Estimated by a model fitted to DFT

alpha-Al2O3 in R-3c, W on Al's site next to interstitial Cl / surrogate HSE06 (remark: shallow levels aren't counted) / (0/-) defect level above the top of the valence band: 5.68 eV
Si-I, Ag<sub>Si</sub>-Sn<sub>Si</sub> pair / ML-HSE06 (remark: shallow levels aren't counted) / (0/-) defect level above the top of the valence band: 0.77 eV
monoclinic HfO2 in P21/c, Ta on Hf's site next to interstitial K / ML-estimated HSE06 (remark: shallow levels aren't counted) / (2+/+) defect level above the top of the valence band: 4.26 eV
4H-SiC in P63mc, Sb on Si's site next to Sb on Si's site / ML-predicted HSE06 (remark: shallow levels aren't counted) / (2+/+) defect level above the top of the valence band: 2.95 eV
α-quartz SiO<sub>2</sub> in P3<sub>2</sub>21, #154, Se<sub>O</sub>-H<sub>i</sub> pair / ML-HSE06 (remark: shallow levels aren't counted) / (+/-) defect level above the top of the valence band: 5.06 eV
beta-Ga<sub>2</sub>O<sub>3</sub>, N<sub>O</sub>-Cl<sub>i</sub> pair / estimated HSE06 (remark: shallow levels aren't counted) / (4+/2+) defect level above the top of the valence band: 0.67 eV
rutile SnO<sub>2</sub> in P4<sub>2</sub>/mnm, #136, Ta<sub>Sn</sub>-Ni<sub>i</sub> pair / estimated HSE06 (remark: shallow levels aren't counted) / (3+/2+) defect level above the top of the valence band: 1.58 eV
InGaZnO4 in P2/m, S on O's site next to Sr on Ga's site, an ordered alloy / ML-predicted HSE06 (remark: shallow levels aren't counted) / (4+/3+) defect level above the top of the valence band: 0.44 eV
HfZrO<sub>4</sub> in Pc, #7, V<sub>Zr</sub>-V<sub>Zr</sub> pair, an ordered alloy / ML-estimated HSE06 (remark: shallow levels aren't counted) / (-/2-) defect level above the top of the valence band: 1.57 eV
wurtzite GaN in P63mc, Ba on Ga's site next to C on N's site / ML-predicted HSE06 (remark: shallow levels aren't counted) / (0/-) defect level above the top of the valence band: 1.36 eV
zincblende GaAs in F-43m, #216, Cd<sub>Ga</sub>-Ga<sub>As</sub> pair / estimated HSE06 (remark: shallow levels aren't counted) / (0/-) defect level above the top of the valence band: 0.48 eV
monoclinic ZrO<sub>2</sub> in P2<sub>1</sub>/c, #14, Cl<sub>O</sub>-Cr<sub>i</sub> pair / ML-HSE06 (remark: shallow levels aren't counted) / (2+/+) defect level above the top of the valence band: 3.62 eV
cubic Y<sub>2</sub>O<sub>3</sub> in Ia-3, #206, S<sub>O</sub>-Sb<sub>Y</sub> pair / ML-estimated HSE06 (remark: shallow levels aren't counted) / (0/2-) defect level above the top of the valence band: 4.68 eV